Surrogate-model predictions

{"compound": "α-quartz SiO₂", "space_group": "P3₂21", "system": "pair made of sulfur on the oxygen site and yttrium on the silicon site", "method": "ML-estimated HSE06", "remark": "shallow levels aren't counted", "transition level above valence band (+2/+1) [eV]": 1.41}
{"compound": "CuAu-I ordered In₀.₅Ga₀.₅As", "system": "pair made of niobium on the indium site and scandium on the gallium site, an ordered alloy", "method": "estimated HSE06", "binding energy (positive if they attract) (between neutral defects) [eV]": 0.09}
{"compound": "ZnSe", "system": "pair made of carbon on the zinc site and gallium on the zinc site", "method": "estimated HSE06", "binding energy (positive if they attract) (C_Zn(-2) + Ga_Zn(+1) → C_Zn–Ga_Zn(-1)) [eV]": 1.04}
{"compound": "rutile SnO2", "space_group": "P42/mnm", "system": "Mg on Sn's site next to interstitial N", "method": "ML-HSE06", "binding energy (positive if they attract) (Fermi level at the valence band's top) [eV]": 1.67}
{"compound": "4H-SiC", "space_group": "P63mc", "system": "Bi on C's site next to S on C's site", "method": "ML-predicted HSE06", "binding energy (positive if they attract) (between neutral defects) [eV]": 0.84}
{"compound": "h-BN", "system": "pair made of chlorine on the nitrogen site and silicon on the nitrogen site", "method": "ML-estimated HSE06", "remark": "shallow levels aren't counted", "transition level below conduction band (+1/0) [eV]": 1.17}
{"compound": "baddeleyite (ZrO₂)", "system": "pair made of magnesium on the zirconium site and chromium at an interstitial site", "method": "surrogate HSE06", "binding energy (positive if they attract) (Mg_Zr(-2) + Cr_i(0) → Mg_Zr–Cr_i(-2)) [eV]": 0.58}
{"compound": "GaAs", "system": "pair made of silicon on the arsenic site and fluorine at an interstitial site", "method": "surrogate HSE06", "binding energy (positive if they attract) (Fermi level at the valence band's top) [eV]": 0.92}
{"compound": "hexagonal GeO₂", "system": "pair made of potassium on the germanium site and nitrogen on the oxygen site", "method": "estimated HSE06", "binding energy (positive if they attract) (Fermi level at the host's own trapped hole's level) [eV]": 1.88}
{"compound": "beta-Ga2O3", "space_group": "C2/m", "system": "C on Ga's site next to Ga on O's site", "method": "ML-predicted HSE06", "remark": "shallow levels aren't counted", "transition level above valence band (+1/0) [eV]": 2.91}
{"compound": "Si", "system": "pair made of gold on a lattice site and copper at an interstitial site", "method": "ML-HSE06", "binding energy (positive if they attract) (Au_Si(-1) + Cu_i(+1) → Au_Si–Cu_i(0)) [eV]": 0.87}
{"compound": "GaN", "system": "pair made of manganese at an interstitial site and the nitrogen self-interstitial", "method": "ML-estimated HSE06", "remark": "shallow levels aren't counted", "transition level above valence band (+2/+1) [eV]": 1.41}
{"compound": "InGaZnO₄", "space_group": "P2/m", "system": "tantalum diffusing interstitially, ordered crystalline, doubly positive", "method": "ML-predicted r²SCAN", "migration barrier [eV]": 1.08}
{"compound": "monoclinic HfO2", "space_group": "P21/c", "system": "interstitial Li next to interstitial Li", "method": "ML-predicted HSE06", "binding energy (positive if they attract) (Li_i(+1) + Li_i(+1) → Li_i–Li_i(+2)) [eV]": -0.1}
{"compound": "zinc-blende GaP", "space_group": "F-43m", "system": "B on Ga's site next to Ca on Ga's site", "method": "ML-estimated HSE06", "binding energy (positive if they attract) (between neutral defects) [eV]": 0.26}
{"compound": "α-Al₂O₃", "space_group": "R-3c", "system": "pair made of silicon on the aluminum site and tantalum on the aluminum site", "method": "ML-estimated HSE06", "binding energy (positive if they attract) (Si_Al(+1) + Ta_Al(+2) → Si_Al–Ta_Al(+3)) [eV]": -0.71}
{"compound": "tetragonal SrTiO₃", "space_group": "I4/mcm", "system": "pair made of scandium on the titanium site and zirconium on the titanium site", "method": "estimated HSE06", "binding energy (positive if they attract) (Sc_Ti(-1) + Zr_Ti(0) → Sc_Ti–Zr_Ti(-1)) [eV]": -0.18}
{"compound": "ZnO", "system": "pair made of chlorine on the oxygen site and magnesium on the zinc site", "method": "estimated HSE06", "binding energy (positive if they attract) (Cl_O(+1) + Mg_Zn(0) → Cl_O–Mg_Zn(+1)) [eV]": -0.11}
{"compound": "AlN", "system": "phosphorus diffusing interstitially, singly positive", "method": "ML-estimated r²SCAN", "migration barrier [eV]": 1.16}
{"compound": "wurtzite BeO", "space_group": "P63mc", "system": "P on O's site next to W on Be's site", "method": "ML-HSE06", "binding energy (positive if they attract) (P_O(-1) + W_Be(-2) → P_O–W_Be(-3)) [eV]": 0.31}
{"compound": "zinc-blende SiGe", "space_group": "F-43m", "system": "Bi on Ge's site next to O on Ge's site, an ordered alloy", "method": "ML-HSE06", "remark": "shallow levels aren't counted", "transition level below conduction band (+1/-1) [eV]": 0.28}
{"compound": "MoS₂", "space_group": "P6₃/mmc", "system": "barium diffusing interstitially, bulk 2H, doubly positive", "method": "estimated r²SCAN", "migration barrier [eV]": 1.49}
{"compound": "anatase TiO₂", "space_group": "I4₁/amd", "system": "pair made of germanium on the titanium site and iodine on the oxygen site", "method": "ML-estimated HSE06", "remark": "shallow levels aren't counted", "transition level below conduction band (+3/+1) [eV]": 2.4}
{"compound": "MgO", "system": "pair made of carbon on the oxygen site and vanadium at an interstitial site", "method": "surrogate HSE06", "binding energy (positive if they attract) (between neutral defects) [eV]": 4.97}